Machine-learning estimates for real and hypothetical materials (not simulated directly):

With ML-r2SCAN with HSE06 band edges, we obtain for a film of YIr2 on ZnSe (110) (remark: this method failed a lab check) an electron Schottky barrier of 0.64 eV.

Calculations on Nb85Si9S6 glass with ML-r2SCAN+rVV10 (remark: a learned potential made the glass) yield a formation energy per atom of -0.14 eV per atom.

With ML-r2SCAN with HSE06 band edges, we obtain for the point defect Cl_O in SrSiO3 (Pm-3m) (remark: further charges may be stable) a (0/-1) acceptor level above the valence band of 4.93 eV.

With ML-r2SCAN+rVV10, we obtain for Al2O3-HfO2 glass (molar ratio 77:23) (remark: a learned potential made the glass) a density of 4.27 g/cm^3.